ML-r2SCAN+rVV10 predicts that the CuAu(101)/BeO(11−20) interface (remark: this method failed a lab check) has a work of adhesion W_ad (at most 2γ_metal) of 0.61 J m⁻².
ML-r2SCAN+rVV10 predicts that the Pt(111)/KBr(110) interface (remark: this method failed a lab check) has a work of adhesion W_ad (at most 2γ_metal) of 0.59 J m⁻².
ML-r2SCAN+rVV10 predicts that the Ti(0001)/RuO2(100) interface (remark: this method failed a lab check) has a work of adhesion W_ad (at most 2γ_metal) of 4.70 J m⁻².
ML-r2SCAN+rVV10 gives the CuAu(101)/LaScO3(001) interface (remark: this method failed a lab check) a work of adhesion W_ad (at most 2γ_metal) of 1.11 J m⁻².
ML-r2SCAN+rVV10 predicts that the Os(0001)/B-terminated HfB2(0001) interface (remark: this method failed a lab check) has a work of adhesion W_ad (at most 2γ_metal) of 5.3 J m⁻².
ML-r2SCAN+rVV10 predicts that the Rh(111)/YSi(111) interface (remark: this method failed a lab check) has a work of adhesion W_ad (at most 2γ_metal) of 3.96 J m⁻².
ML-r2SCAN+rVV10 predicts that Os(0001) on B-ended ScB2(0001) (aluminium diboride structure) (remark: this method failed a lab check) has a work of adhesion W_ad (at most 2γ_metal) of 5.7 J m⁻².
ML-r2SCAN+rVV10 predicts that the Co(0001)/NiSi2(110) interface (remark: this method failed a lab check) has a work of adhesion W_ad (at most 2γ_metal) of 3.81 J m⁻².
ML-r2SCAN+rVV10 gives CuAu(101) on BaWO4(101) (scheelite structure) (remark: this method failed a lab check) a work of adhesion W_ad (at most 2γ_metal) of 0.50 J m⁻².
ML-r2SCAN+rVV10 predicts that the Li(110)/Sr-terminated SrZrO3(101) interface (remark: this method failed a lab check) has a work of adhesion W_ad (at most 2γ_metal) of 0.95 J m⁻².
ML-r2SCAN+rVV10 gives the K(110)/Si-terminated Ti3SiC2(0001) interface (remark: this method failed a lab check) a work of adhesion W_ad (at most 2γ_metal) of 0.256 J m⁻².
ML-r2SCAN+rVV10 gives the CuZn(110)/MoO2(100) interface (remark: this method failed a lab check) a work of adhesion W_ad (at most 2γ_metal) of 1.28 J m⁻².